Learned estimates of DFT results for real and hypothetical materials (not simulated directly)

We ran ML-r²SCAN+D3 on a-GaGeSiTe (atomic ratio Ga:Ge:Si:Te = 4:46:6:44) (remark: a learned potential made the glass) and found that its predicted gap without tail states is 1.05 eV.
When a-P–Nb–Si–O (13.6 at.% P, 13 at.% Nb, 2.3 at.% Si and 71.1 at.% O) is calculated with ML-r²SCAN with HSE06's shift (remark: a learned potential made the glass; this method failed a lab check), the predicted Tauc gap is 4.28 eV.